Predictions of a model fitted to DFT (not first-principles results):

Ag2GeS3 (Cmc2_1, No. 36), vacancy-mediated silver self-diffusion, ion charge: 1, path: the easiest / ML-r²SCAN on a learned potential's paths / migration barrier 0.27 eV
Y4MgRh3O12 (P-1), O migration by the vacancy mechanism, path: the easiest / ML-r²SCAN on a learned potential's paths / migration barrier 1.06 eV
ordered In0.875Al0.125P (F-43m, No. 216), Al_i diffusion, ion charge: 3, path: the easiest / ML-HSE06 on a learned potential's paths / migration barrier 1.58 eV
warwickite MgScO(BO3), Mg_i diffusion, ion charge: 2, path: the easiest / ML-HSE06 on a learned potential's paths / migration barrier 0.57 eV
ZrTaSi2PS (P21/m), Zr migration by the interstitial mechanism, path: the easiest / ML-r²SCAN on a learned potential's paths / migration barrier 1.59 eV
Cu2MnGeS4 (I-42m, No. 121), vacancy-mediated copper self-diffusion, ion charge: 1, path: the easiest / ML-HSE06 on a learned potential's paths / migration barrier 0.96 eV
Ca3GeO (Imma, No. 74), Ca_i diffusion, ion charge: 2, path: the easiest / ML-r²SCAN on a learned potential's paths / migration barrier 0.20 eV
LaScO3 (Pnma), O migration by the interstitial mechanism, charge: -2, path: the easiest / ML-r²SCAN+U on a learned potential's paths / migration barrier 0.76 eV
AlAsO4 (I4_1/amd, No. 141), vacancy-mediated aluminum self-diffusion, ion charge: 3, path: the easiest / ML-HSE06 on a learned potential's paths / migration barrier 1.88 eV
ordered LaGe0.5Si0.5 (F-43m, No. 216), vacancy-mediated germanium self-diffusion, path: the easiest / ML-r²SCAN on a learned potential's paths / migration barrier 1.07 eV
RbCaZrF7 (Cmcm, No. 63), vacancy-mediated fluorine self-diffusion, ion charge: 1, path: the easiest / ML-r²SCAN on a learned potential's paths / migration barrier 0.32 eV
Ag5Al4 (P-1, No. 2), Al_i diffusion, path: the easiest / ML-r²SCAN on a learned potential's paths / migration barrier 0.36 eV
AuIn5Te8 (C2, No. 5), In_i diffusion, path: the easiest / ML-r²SCAN+rVV10 on a learned potential's paths / migration barrier 0.78 eV
PaON (Pnma, No. 62), vacancy-mediated protactinium self-diffusion, ion charge: 1, path: the easiest / ML-r²SCAN on a learned potential's paths / migration barrier 3.19 eV
Mg3Ga2O6 (I4/mmm, No. 139), vacancy-mediated magnesium self-diffusion, ion charge: 2, path: the easiest / ML-HSE06 on a learned potential's paths / migration barrier 0.66 eV
Zn2Th3O8 (P4_332, No. 212), vacancy-mediated oxygen self-diffusion, ion charge: -2, path: the easiest / ML-r²SCAN on a learned potential's paths / migration barrier 0.65 eV
Ta3MnNb2Ir2O4 (P1, No. 1), vacancy-mediated oxygen self-diffusion, path: the easiest / ML-r²SCAN on a learned potential's paths / migration barrier 1.99 eV
SrGa2Te4 (I-4, No. 82), vacancy-mediated strontium self-diffusion, ion charge: 2, path: the easiest / ML-HSE06 on a learned potential's paths / migration barrier 1.21 eV
Rb2HPO4·2H2O (P2_1/c, No. 14), Rb_i diffusion, ion charge: 1, path: the easiest / ML-HSE06 on a learned potential's paths / migration barrier 0.49 eV
La3Ge5 (Cmcm, No. 63), vacancy-mediated germanium self-diffusion, path: the easiest / ML-r²SCAN on a learned potential's paths / migration barrier 0.72 eV
Ta2MnC (P6_3/mmc, No. 194), vacancy-mediated manganese self-diffusion, path: the easiest / ML-r²SCAN on a learned potential's paths / migration barrier 1.55 eV
BaMn2O(PO4)2 (C2), Ba migration by the vacancy mechanism, charge: 2, path: the easiest / ML-r²SCAN+U on a learned potential's paths / migration barrier 1.98 eV
Lu2Si2O7 (P2_1/c, No. 14), vacancy-mediated lutetium self-diffusion, ion charge: 3, path: the easiest / ML-HSE06 on a learned potential's paths / migration barrier 1.61 eV
ZnO (Fm-3m), O migration by the vacancy mechanism, charge: -2, path: the easiest / ML-r²SCAN+U on a learned potential's paths / migration barrier 1.45 eV